Machine-learning estimates, not calculations

cubic Ba3SnO (110)/trigonal Ti2O (0001) stack
functional: surrogate r2SCAN+rVV10
work per unit area to separate the interface into two free surfaces: 1.27 J/m^2

Ta3N5 (110) (pseudobrookite type) with an Au (111) overlayer
functional: surrogate r2SCAN+rVV10
remark: this method failed its lab check
reversible work per unit area to separate the interface into two free surfaces: 0.97 J/m^2

B-terminated TiB2 (0001) (aluminium diboride type) with a Re (0001) overlayer
functional: surrogate r2SCAN+rVV10
remark: this method has passed no lab check, and failed one on pairs that react
reversible work per unit area to separate the interface into two free surfaces: 5.52 J/m^2

Pnma NiGe(011) on C2/m TiO(201)
functional: surrogate r2SCAN+rVV10
work per unit area to separate the interface into two free surfaces: 2.53 J/m^2

tetragonal MnGa (001)/rock-salt KH (110) stack
functional: surrogate r2SCAN+rVV10
remark: this method failed a lab check: work of separation
work per unit area to separate the interface into two free surfaces: 0.96 J/m^2

tetragonal Sn (110)/orthorhombic PtGe2 (101) stack
functional: surrogate r2SCAN+rVV10
work per unit area to separate the interface into two free surfaces: 1.64 J/m^2

R32 Ni3S2(10-11) on Cmcm ScGe(001)
functional: surrogate r2SCAN+rVV10
work per unit area to separate the interface into two free surfaces: 1.63 J/m^2

trigonal HfTe2 (0001)/hexagonal Ho (10-11) stack
functional: surrogate r2SCAN+rVV10
work per unit area to separate the interface into two free surfaces: 1.61 J/m^2

Cd(0001) on WB(110) (α-MoB structure)
functional: surrogate r2SCAN+rVV10
remark: this method has passed no lab check, and failed one on pairs that react
reversible work per unit area to separate the interface into two free surfaces: 1.72 J/m^2

Heusler Co2FeSi (111)/orthorhombic Na2PtO2 (001) stack
functional: surrogate r2SCAN+rVV10
remark: this method failed a lab check: work of separation
work per unit area to separate the interface into two free surfaces: 1.18 J/m^2

α-BiNbO4 (010)/cubic Ba2MgWO6 (111) stack
functional: surrogate r2SCAN+rVV10
work per unit area to separate the interface into two free surfaces: 1.47 J/m^2

cubic NaCl (100)/cubic CuCl (100) stack
functional: surrogate r2SCAN+rVV10
work per unit area to separate the interface into two free surfaces: 0.42 J/m^2

cubic Sc2O3 (110)/rhombohedral GaF3 (10-14) stack
functional: surrogate r2SCAN+rVV10
work per unit area to separate the interface into two free surfaces: 2.13 J/m^2

monoclinic CuAl (001)/rock-salt NiO (100) stack
functional: surrogate r2SCAN+rVV10
remark: this method failed a lab check: work of separation
work per unit area to separate the interface into two free surfaces: 1.82 J/m^2

fcc Ni (111)/hexagonal Hf (10-11) stack
functional: surrogate r2SCAN+rVV10
work per unit area to separate the interface into two free surfaces: 4.7 J/m^2

1T-PdTe2 (0001)/AlB2-type YSi2 (10-10) stack
functional: surrogate r2SCAN+rVV10
work per unit area to separate the interface into two free surfaces: 0.73 J/m^2

Pnma GdAlO3(100) on R-3c Ga2O3(01-12)
functional: surrogate r2SCAN+rVV10
work per unit area to separate the interface into two free surfaces: 1.75 J/m^2

cubic PtAl (110)/tetragonal Nb3Si2 (100) stack
functional: surrogate r2SCAN+rVV10
work per unit area to separate the interface into two free surfaces: 4.21 J/m^2

orthorhombic PdS2 (001)/tetragonal Sr2TiO4 (001) stack
functional: surrogate r2SCAN+rVV10
work per unit area to separate the interface into two free surfaces: 0.56 J/m^2

cubic LaSn3 (100)/orthorhombic antiperovskite Ba3GeO (010) stack
functional: surrogate r2SCAN+rVV10
remark: this method failed a lab check: work of separation
work per unit area to separate the interface into two free surfaces: 0.93 J/m^2

hexagonal PtSn (10-11)/orthorhombic NiGe (101) stack
functional: surrogate r2SCAN+rVV10
work per unit area to separate the interface into two free surfaces: 2.52 J/m^2

Zn(0001) on Al-ended Ti3AlC2(0001) (312 MAX structure)
functional: surrogate r2SCAN+rVV10
remark: this method has passed no lab check, and failed one on pairs that react
reversible work per unit area to separate the interface into two free surfaces: 1.79 J/m^2

hexagonal La (0001)/cubic GaP (111)B stack
functional: surrogate r2SCAN+rVV10
remark: this method failed a lab check: work of separation
work per unit area to separate the interface into two free surfaces: 2.63 J/m^2

cubic AuZn (100)/trigonal BaMg2As2 (10-11) stack
functional: surrogate r2SCAN+rVV10
remark: this method failed a lab check: work of separation
work per unit area to separate the interface into two free surfaces: 1.09 J/m^2